Surrogate-model predictions

With estimated DFT-HSE06, we obtain for Sn on Si's site next to a vacancy of C in 4H-SiC (space group P63mc) (remark: shallow levels aren't counted) a charge-state transition level (-1/-2) referenced to the VBM of 2.82 eV.

With estimated DFT-HSE06, we obtain for a pair made of an iodine-on-oxygen substitution and a missing silicon atom (IO–VSi) in low quartz (silicon(IV) oxide) a pairing energy (I(O)•• + v(Si)× -> (I(O)-v(Si))••, > 0 is attractive) of 8.93 eV.